Machine-learning estimates for known or invented materials:

[ML-r2SCAN] PtY2GeSi in C2/m: ħω_p = 2.72 eV
[ML-r2SCAN] Zr2Co2Ir in I4mm: ħω_p = 3.19 eV
[ML-r2SCAN] Re3Ru2O12 in Cmm2: ħω_p = 2.31 eV
[ML-r2SCAN] MgHf4In5 in P4/mmm: ħω_p = 4.48 eV